Machine-learning estimates, not calculations

Task: estimate the ML-HSE result for Ge at the In position paired with W at the In position (Ge_In–W_In) in IGZO (InGaZnO4) [P2/m] (an ordered alloy).
Answer: binding energy (positive if they attract) (Ge_In(+1) + W_In(+3) → Ge_In–W_In(+4)) -0.68 eV

Task: estimate the ML-estimated HSE result for Sc at the Al position paired with W at the Al position (Sc_Al–W_Al) in θ-aluminium oxide [C2/m].
Answer: binding energy (positive if they attract) (Sc_Al(0) + W_Al(+2) → Sc_Al–W_Al(+2)) 0.03 eV